# Approximate values from a learned model for possibly hypothetical materials (not first-principles results)

ML-r2SCAN with HSE06's shift predicts that amorphous Nb30Y29Ta25Sc16 oxide (remark: a learned potential made the glass; this method failed a lab check) has a n at 633 nm of 2.114. ML-r2SCAN with HSE06's shift predicts that a-Ca₀.₄₁Si₀.₄₂Al₀.₁₇O₁.₅₀₅ (remark: a learned potential made the glass; this method failed a lab check) has a n at 633 nm of 1.630.